Bi2O2(SeO3) (P1, #1) by ML-r²SCAN -> electronic dielectric constant 5.08